Estimates, from a fitted model

Columns: ML-estimated enthalpy of formation [eV per atom]; ML-estimated volume per atom [Å³/atom]; ML-estimated Debye temperature [K]; ML-estimated total thermal conductivity [W/(m K)]; ML-estimated bulk modulus K [GPa]
Li3HoEr3Sb2As3: -1.2, 22, 280, 1.64, 60
CeGeO4: -2.8, 12.7, 440, 8.0, 171
Li3Tl3OsTe6Se2: -0.48, 27, 130, 0.56, 26.9
LaMg2F7: -4.1, 12.4, 440, 3.07, 83
GdO14V5: -2.6, 13.8, 380, 2.00, 71
Na2CaO2: -2.2, 13.9, 550, 9.0, 72
Fe0.1Mn2.9N1.95: -0.41, 10.5, 500, 12.9, 141
ZrBr4: -1.6, 33, 130, 0.93, 10.6
Cs2NdAgBr6: -1.9, 36, 140, 0.331, 21.3
TiGeSeS2: -1.0, 21, 260, 1.63, 35.9
Fe2PdO5: -1.3, 10.6, 500, 9.0, 190
RbTaI6: -0.8, 42, 87, 0.55, 9.6
SrH2Cl2O7: -0.9, 12.9, 300, 1.18, 31.0
EuP6O10: -2.3, 15.0, 320, 3.04, 29.3
Re7As3: -0.04, 14.9, 360, 13.2, 272
TaGe3: -0.22, 16.7, 390, 18.4, 142
ZrI4: -1.0, 41, 110, 0.75, 11.1
Mg5Mo: 0.06, 21, 350, 18.6, 53
Ca3O4: -2.9, 13.7, 550, 6.3, 108
Nb4C3: -0.69, 12.3, 610, 28.5, 263
Mn2W: 0.00, 12.8, 400, 11.2, 231
Hf(SO4)2: -2.1, 11.5, 440, 3.65, 88
Cl6GdKRb2: -2.4, 33, 180, 0.98, 18.4
Pb0.73Bi0.27: -0.05, 31, 100, 11.6, 41.3